Rough figures, taken from calculations and perturbed at random

[approximate r2SCAN meta-GGA] hexagonal BN in #194, Al interstitial migration, singly positive: migration barrier (within the (0 0 1) plane) = 0.1 eV
[approximate HSE06 hybrid DFT] bixbyite Y₂O₃, (V_O + Zr_Y) complex: binding energy (positive if they attract) (Zr_Y(0) + v_O(0) → Zr_Y–v_O(0)) = 0.52 eV
[approximate HSE06 hybrid DFT] monoclinic HfO₂, (Ca_Hf + Al_Hf) complex: binding energy (positive if they attract) (Fermi level at the conduction band's bottom) = 0.03 eV
[approximate r2SCAN meta-GGA] θ-Al₂O₃ in #12, H interstitial migration, singly negative: migration barrier (along [0 1 0]) = 1.65 eV
[approximate HSE06 hybrid DFT] bixbyite In₂O₃ in #206, (V_In + Hf_In) complex: binding energy (positive if they attract) (Hf_In(+1) + v_In(-3) → Hf_In–v_In(-2)) = 1.35 eV
[approximate HSE06 hybrid DFT] GaP in F-43m, Zn migration by the interstitial mechanism, zinc-blende, charge 0: migration barrier (in all three dimensions) = 1.43 eV
[approximate HSE06 hybrid DFT] Si-I, (N_Si + As_Si) complex: binding energy (positive if they attract) (Fermi level at the valence band's top) = 0.51 eV
[approximate HSE06 hybrid DFT] cubic BAs in #216, (Si_B + As_B) complex: transition level below conduction band (+1/0) = 0.3 eV
[approximate HSE06 hybrid DFT] cubic CaF₂, (Hᵢ + V_Ca) complex: binding energy (positive if they attract) (v_Ca(-2) + H_i(+1) → v_Ca–H_i(-1)) = 1.97 eV
[approximate r2SCAN meta-GGA] zinc-blende CdTe in #216, diffusion of Cd-site Li via Cd vacancies, triply negative (remark: The guest and the vacancy have formal charges of one sign, so they may repel, and be kept together only by the definition): migration barrier (in all three dimensions) = 1.05 eV
[approximate HSE06 hybrid DFT] hexagonal La2O3 in P-3m1, Hf on La's site next to Si on La's site: binding energy (positive if they attract) (Hf_La(+1) + Si_La(+1) → Hf_La–Si_La(+2)) = 0.14 eV
[approximate HSE06 hybrid DFT] monoclinic ZrO₂ in #14, Ag interstitial migration, doubly positive, unpaired electrons: 1: migration barrier (in all three dimensions) = 2.59 eV
[approximate HSE06 hybrid DFT] rutile SnO2 in P42/mnm, F on O's site next to a vacancy of O: binding energy (positive if they attract) (F_O(+1) + v_O(+2) → F_O–v_O(+3)) = -0.94 eV
[approximate HSE06 hybrid DFT] rutile TiO₂ in #136, (Hᵢ + Nb_Ti) complex (remark: sensitive to the host's soft mode): binding energy (positive if they attract) (Fermi level at the host's own trapped hole's level) = 0.04 eV
[approximate HSE06 hybrid DFT] wurtzite BeO in #186, (V_O + F_O) complex (remark: F_O–v_O(-2) has rearranged away from the named sites): binding energy (positive if they attract) (F_O(-1) + v_O(-1) → F_O–v_O(-2)) = 1.27 eV
[approximate HSE06 hybrid DFT] wurtzite GaN in P63mc, P on N's site next to interstitial N (remark: P_N–N_i(+3) has rearranged away from the named sites): binding energy (positive if they attract) (P_N(+1) + N_i(+2) → P_N–N_i(+3)) = 2.99 eV